Machine-learning estimates, not calculations

According to ML-predicted HSE06, a complex of a Fe interstitial and a Ni interstitial in silicon (remark: shallow levels aren't counted) has a thermodynamic charge transition level (+1/0) from the valence band of 0.74 eV.

At the ML-estimated HSE06 level, a Fe_i interstitial beside a magnesium atom occupying a gallium site in wurtzite GaN (P63mc) shows a binding energy for Mg_Ga(-1) + Fe_i(+2) → Mg_Ga–Fe_i(+1) of 1.46 eV.

According to ML-HSE06, the Ba_Al-Si_Al complex in theta-Al2O3 has a neutral-state association energy of 5.47 eV.

At the ML-estimated HSE06 level, a Cu interstitial paired with an O_i interstitial in monoclinic HfO2 (remark: shallow levels aren't counted) shows a location of ε(+2/0) above the valence band edge of 1.87 eV.